Estimates for ideal, clean interfaces

SrNbO3(100) (Pnma) on top of Pd(100) (Fm-3m) by ML-r2SCAN+rVV10 => work per unit area to separate the interface into two free surfaces 3.22 J/m2
TlI(001) (Cmcm) on top of Li2Te(110) (Fm-3m) by ML-r2SCAN+rVV10 => work per unit area to separate the interface into two free surfaces 0.56 J/m2
Ir(001) on VN(001) (rock salt structure) by ML-r2SCAN+rVV10 (remark: this method has passed no lab check, and failed one on pairs that react) => reversible work per unit area to separate the interface into two free surfaces 3.21 J/m2
CaMg2Sb2(0001) (P-3m1) on top of Li2Se(111) (Fm-3m) by ML-r2SCAN+rVV10 => work per unit area to separate the interface into two free surfaces 0.44 J/m2